# Approximate values from a learned model for possibly hypothetical materials (not simulated directly)

AlAs–In0.3125Al0.6875As0.875P0.125 heterointerface (substrate: InP(110))
functional: ML-HSE06 with spin–orbit coupling
remark: this method failed a lab check
band offset CBM(In0.3125Al0.6875As0.875P0.125) − CBM(AlAs): 0.00 eV

trigonal Ca2SrO3(01-11) slab (P-3m1), from the bulk band edges
functional: ML-HSE06
valence band maximum below the vacuum level: 4.55 eV

a-Ge17Pb49P34
functional: ML-r2SCAN with HSE06's shift
remark: a learned potential made the glass; this method failed a lab check
predicted optical band gap (Tauc): 0.83 eV

hexagonal BaPtAu3 (P63/mmc)
functional: ML-r²SCAN
bulk modulus K: 96 GPa